# Neural-network predictions (not calculations)

crystal & method & remark & result \\
\hline
orthorhombic Ag₃PSe₄(010)/cubic Lu₂O₃(100) heterojunction & ML-r2SCAN+rVV10 with HSE06 band edges & - & barrier height for holes going from Ag₃PSe₄ to Lu₂O₃ 2.01 eV \\
M-LiTa₃O₈(110)/rhombohedral Al₂O₃(01-12) heterojunction & ML-r2SCAN+rVV10 with HSE06 band edges & - & barrier height for holes going from LiTa₃O₈ to Al₂O₃ -0.33 eV \\
Pmc21 AlInN2(110) [wurtzite (10-10)] on Fm-3m SrO(100) & ML-r2SCAN+rVV10 with HSE06 band edges & - & barrier height for holes going from AlInN₂ to SrO 1.26 eV \\
rhombohedral La₄Ti₃O₁₂(10-14)/cubic AlP(110) heterojunction & ML-r2SCAN+rVV10 with HSE06 band edges & - & barrier height for holes going from La₄Ti₃O₁₂ to AlP -2.69 eV \\
hexagonal GdInO₃(11-20)/hexagonal MoTe₂(0001) heterojunction & ML-r2SCAN+rVV10 with HSE06 band edges & 4f levels left out & barrier height for holes going from GdInO₃ to MoTe₂ -1.29 eV \\
tetragonal Bi₂O₂Te(103)/cubic Tl₂PtCl₆(111) heterojunction & ML-r2SCAN+rVV10 with HSE06 band edges & - & barrier height for holes going from Bi₂O₂Te to Tl₂PtCl₆ 2.19 eV \\
hexagonal CdS(10-10)/orthorhombic ScAlN₂(100) [wurtzite (11-20)] heterojunction & ML-r2SCAN+rVV10 with HSE06 band edges & - & barrier height for holes going from CdS to ScAlN₂ -0.21 eV \\
cubic BaS(100)/cubic CuBr(110) heterojunction & ML-r2SCAN+rVV10 with HSE06 band edges & - & barrier height for holes going from BaS to CuBr -0.68 eV \\
cubic GeTe(110)/orthorhombic AlInN₂(100) [wurtzite (11-20)] heterojunction & ML-r2SCAN+rVV10 with HSE06 band edges & - & barrier height for holes going from GeTe to AlInN₂ 2.18 eV \\
monoclinic La₂Si₂O₇(011)/chalcopyrite MgGeP₂(001) heterojunction & ML-r2SCAN+rVV10 with HSE06 band edges & - & barrier height for holes going from La₂Si₂O₇ to MgGeP₂ -2.76 eV \\
cubic Xe(111)/rhombohedral Y₆WO₁₂(01-12) heterojunction & ML-r2SCAN+rVV10 with HSE06 band edges & - & barrier height for holes going from Xe to Y₆WO₁₂ -2.13 eV \\
wolframite InNbO₄(110)/tetragonal Bi₂O₂Se(112) heterojunction & ML-r2SCAN+rVV10 with HSE06 band edges & - & barrier height for holes going from InNbO₄ to Bi₂O₂Se -2.29 eV \\